These calculated values have been blurred a little, so none is exact

We ran approximate HSE06 on a single Ga atom replacing Ge immediately neighbouring substitutional N on the O site in rutile GeO2 (space group P42/mnm) and found that its energy of the -1/-2 transition above the valence band top is 3.05 eV.

We ran approximate HSE06 on a single Si atom replacing Hf next to substitutional Ga on the Hf site in Hf0.5Zr0.5O2 in hafnia's polar orthorhombic form, with Hf and Zr in alternate (001) planes (remark: the host may rearrange around Ga_Hf–Si_Hf(+2); the host may rearrange around Ga_Hf(+1)) and found that its energy released by the reaction Ga_Hf(+1) + Si_Hf(+1) → Ga_Hf–Si_Hf(+2) is 0.47 eV.

We ran approximate HSE06 on the Ge_Ga-H_i pair in wurtzite GaN and found that its energy of the +2/0 transition above the valence band top is 1.71 eV.

When the V_Zn defect next to Sn substituting for Ga in InGaZnO4 (space group P2/m) (an ordered alloy) is calculated with approximate HSE06, the binding energy (positive if they attract) (Fermi level at the conduction band's bottom) is 0.84 eV.

We ran approximate HSE06 on a complex of F in place of one O atom and S on the O site in β-Ga2O3 (space group C2/m) and found that its fixed-charge binding energy (q = +1) is 0.55 eV.

When C on the O site next to a Zn atom occupying an Al site in alpha-Al2O3 (space group R-3c) is calculated with approximate HSE06, the binding energy associated with C_O(0) + Zn_Al(-1) → C_O–Zn_Al(-1) is 0.07 eV.

When a complex of the Mg_Zr substitutional defect and a single Nb atom replacing Zr at nearest-neighbour separation in monoclinic ZrO2 is calculated with approximate HSE06, the stabilization energy of the pair in Mg_Zr(-2) + Nb_Zr(0) → Mg_Zr–Nb_Zr(-2) is -0.03 eV.

We ran approximate HSE06 on the Si_Hf-Si_Hf pair in polar orthorhombic HfO2 and found that its neutral complex dissociation energy is 1.13 eV.

We ran approximate HSE06 on a K interstitial beside substitutional Hf on the Si sublattice in α-quartz SiO2 and found that its binding energy (positive if they attract) (Hf_Si(0) + K_i(+1) → Hf_Si–K_i(+1)) is 0.45 eV.

When a single N vacancy in the first coordination shell of the Si-on-B substitution in zinc-blende BN is calculated with approximate HSE06, the transition level above valence band (+1/0) is 3.12 eV.

We ran approximate HSE06 on Sc on Mg's site next to Ti on Mg's site in rock-salt MgO and found that its (+2/+1) level measured from the valence band maximum is 4.72 eV.

We ran approximate r2SCAN on the 0 state of the Si_Zn-V_Zn pair in ZnS (zinc-blende) and found that its long-range migration barrier (in all three dimensions) is 2.48 eV.

When the +1 state of In interstitial in CdTe (zinc-blende) is calculated with approximate HSE06, the activation energy for migration (in all three dimensions) is 1.15 eV.

We ran approximate HSE06 on N on O's site next to a vacancy of O in anatase TiO2 (remark: N_O–v_O(+7) may not be converged; N_O–v_O(+1) is lower with its parts further apart; a level of N_O–v_O may be missing) and found that its transition level above valence band (+7/+1) is 1.76 eV.

When As replacing a Si atom paired with a F atom at an interstitial site in diamond cubic Si is calculated with approximate HSE06, the binding energy for As_Si(+1) + F_i(+1) → As_Si–F_i(+2) is -0.13 eV.

We ran approximate HSE06 on a nearest-neighbor pair of Si on the Al site and Be on the Al site in wurtzite AlN and found that its binding energy (positive if they attract) (Be_Al(-1) + Si_Al(+1) → Be_Al–Si_Al(0)) is 0.57 eV.

When substitutional Al on the Sc site next to a vacancy on the Sc sublattice in cubic Sc2O3 (space group Ia-3) is calculated with approximate HSE06, the transition level below conduction band (0/-3) is 3.79 eV.

When phosphorus on the silicon site beside germanium replacing a silicon atom in 4H-SiC is calculated with approximate HSE06, the binding energy for E_F pinned at the valence band's top is 0.03 eV.

When the nearest-neighbour configuration of an empty Sr lattice site and an empty Sr lattice site in tetragonal SrTiO3 (space group I4/mcm) is calculated with approximate HSE06 (remark: sensitive to the host's soft mode; the perfect host can distort, which the reference lacks; the host may rearrange around v_Sr–v_Sr(0); the host may rearrange around v_Sr–v_Sr(-1)), the depth of the 0/-1 level below the CBM is 3.01 eV.

We ran approximate HSE06 on the +1 state of S-site N with an adjacent S vacancy in MoS2 (bulk 2H) (remark: In r2SCAN, at the highest saddle, a mostly empty level lies below the host's valence edge, so the defect may not quite hold this charge there) and found that its migration barrier (within the (0 0 1) plane) is 3.54 eV.

When the N_Se-N_Se complex in zinc-blende ZnSe is calculated with approximate HSE06, the energy gain upon N_Se(-1) + N_Se(-1) + 5 h⁺ → N_Se–N_Se(+3) is 3.86 eV.

We ran approximate HSE06 on an extra, interstitial H atom beside a Sn atom occupying a Ge site in germanium and found that its complex binding energy with E_F at the valence band's top is -0.07 eV.

When silicon in place of one boron atom beside an arsenic atom occupying a boron site in cubic BAs (space group F-43m) is calculated with approximate HSE06, the binding energy evaluated at the valence band's top is -0.66 eV.

We ran approximate HSE06 on Hf on Al's site next to a vacancy of Al in rhombohedral LaAlO3 and found that its pair binding energy (Hf_Al(+1) + v_Al(-3) → Hf_Al–v_Al(-2)) is 0.07 eV.